Estimated by a model fitted to DFT

P4/mmm TiAl(101) on F-43m AlP(110); ML-estimated r²SCAN+rVV10 (remark: this method failed a lab check: work of separation); ideal work of separation (W_sep) 1.98 J/m^2
Fm-3m Ac(100) on P-3m1 ZrTe2(0001); ML-estimated r²SCAN+rVV10; ideal work of separation (W_sep) 1.61 J/m^2
Pm-3m NbRh3(110) on Pm-3m ScRh3(100); ML-estimated r²SCAN+rVV10; ideal work of separation (W_sep) 5.16 J/m^2
monoclinic MoO2 (100)/Bi3Se4 (0001); ML-estimated r²SCAN+rVV10; ideal work of separation (W_sep) 0.71 J/m^2
Ag (110)/AcH2 (110); ML-estimated r²SCAN+rVV10; ideal work of separation (W_sep) 1.83 J/m^2
Ni3Sn4 (100)/TlCl (110); ML-estimated r²SCAN+rVV10 (remark: this method failed a lab check: work of separation); ideal work of separation (W_sep) 1.04 J/m^2
P63/mmc Ti3Al(0001) on I4/mmm In(101); ML-estimated r²SCAN+rVV10; ideal work of separation (W_sep) 2.54 J/m^2
TiN (100)/ZnCl2 (100); ML-estimated r²SCAN+rVV10 (remark: this method failed a lab check: work of separation); ideal work of separation (W_sep) 0.84 J/m^2
Na (100)/Cr (110); ML-estimated r²SCAN+rVV10; ideal work of separation (W_sep) 1.3 J/m^2
SnSe (100) [Pnma]/KHoS2 (0001); ML-estimated r²SCAN+rVV10; ideal work of separation (W_sep) 0.26 J/m^2
Sc2S3 (001)/CsS (101); ML-estimated r²SCAN+rVV10; ideal work of separation (W_sep) 0.87 J/m^2
Ta (100)/RbBr (110); ML-estimated r²SCAN+rVV10 (remark: this method failed a lab check: work of separation); ideal work of separation (W_sep) 0.54 J/m^2
NaInS2 (10-14)/Rb2O (110); ML-estimated r²SCAN+rVV10; ideal work of separation (W_sep) 0.79 J/m^2
Mo(110) on TiSi2(001) (C49 structure); ML-estimated r²SCAN+rVV10 (remark: this method has passed no lab check, and failed one on pairs that react); separation work 4.07 J/m^2
MoSi2 (101)/Ca4Sb2O (001); ML-estimated r²SCAN+rVV10 (remark: this method failed a lab check: work of separation); ideal work of separation (W_sep) 1.13 J/m^2
Fm-3m TiC(100) on P4/nmm BiOI(001); ML-estimated r²SCAN+rVV10 (remark: this method failed a lab check: work of separation); ideal work of separation (W_sep) 0.29 J/m^2